These calculated values have been blurred a little, so none is exact

When an As_{N}-Mn_{Ga} pair in wurtzite GaN is calculated with approximate HSE06 hybrid DFT, the transition level above valence band (+1/0) is 0.89 eV.
We ran approximate HSE06 hybrid DFT on a Ga_{Si}-F_{i} pair in 4H-SiC and found that its binding energy (positive if they attract) (Ga_Si(-1) + F_i(+1) → Ga_Si–F_i(0)) is 0.31 eV.
We ran approximate r2SCAN meta-GGA on O migration by the interstitial mechanism in Si3N4 [P63/m] (β-phase, charge 0) and found that its migration barrier (along [0 0 1]) is 1.58 eV.
When C on O's site next to Y on Zr's site in HfZrO4 [Pc] (an ordered alloy) is calculated with approximate HSE06 hybrid DFT, the transition level above valence band (+1/-1) is 3.16 eV.
We ran approximate HSE06 hybrid DFT on a C_{Si}-Sn_{Si} pair in alpha-quartz SiO2 [P3221, #154] (remark: the host may rearrange around C_Si–Sn_Si(-1)) and found that its transition level above valence band (0/-1) is 5.4 eV.
When a Cl_{O}-V_{O} pair in baddeleyite (ZrO2) is calculated with approximate HSE06 hybrid DFT (remark: Cl_O–v_O(+5) may not be converged; the host may rearrange around Cl_O(+3)), the binding energy (positive if they attract) (Cl_O(+3) + v_O(+2) → Cl_O–v_O(+5)) is -0.3 eV.
We ran approximate HSE06 hybrid DFT on a N_{O}-N_{O} pair in B1 MgO and found that its binding energy (positive if they attract) (N_O(+1) + N_O(+1) → N_O–N_O(+2)) is 2.8 eV.
When a B_{Si}-Co_{i} pair in diamond cubic Si [Fd-3m, #227] is calculated with approximate HSE06 hybrid DFT, the binding energy (positive if they attract) (between neutral defects) is 1.7 eV.
We ran approximate HSE06 hybrid DFT on a Ga_{In}-N_{O} pair in bixbyite In2O3 and found that its binding energy (positive if they attract) (Ga_In(0) + N_O(0) → Ga_In–N_O(0)) is 0.06 eV.
When Si on Hf's site next to interstitial O in monoclinic HfO2 [P21/c] is calculated with approximate HSE06 hybrid DFT, the binding energy (positive if they attract) (Si_Hf(0) + O_i(-2) → Si_Hf–O_i(-2)) is 0.62 eV.
When V_{Zn}-mediated Be_{Zn} diffusion in zincblende ZnS [F-43m, #216] (q = -2) is calculated with approximate r2SCAN meta-GGA, the migration barrier (in all three dimensions) is 1.36 eV.
When a Be_{Ga}-C_{O} pair in β-Ga2O3 [C2/m, #12] is calculated with approximate HSE06 hybrid DFT, the binding energy (positive if they attract) (Fermi level at the conduction band's bottom) is -1.84 eV.